Estimates, from a fitted model

For each compound: ML-estimated volume per atom [Å^3]; ML-estimated incompressibility [gigapascals]
Rb4Rh4I10O (C2/c, #15) is 34.9 16.0
La5CuBiO10 is 15.35 116
K4P4H7Ru2S18 is 20.9 17.3
K2Ba3Se3O10 is 18.42 36.8
In6NiSe2 is 23.7 54
LiMgAgSn is 18.54 54
RhH6Co2NF5 is 9.29 46.9
Cs2AgBiBr5.7I0.3 is 36.6 23.0
CsTb2S3 is 26.9 54
Na2ZnSn2C6N12 is 14.40 38.1
Cd2H11P6N2Br5O3 is 16.91 13.8
ZnAg2S2 is 19.03 65
Ba2Lu2Ti2Cu2S11 is 21.4 64
Cu2Bi2S9 is 21.5 40.7
C2CuH8MoO4S2 is 11.13 19.8
Sr3SbBr2F7 is 18.30 45.6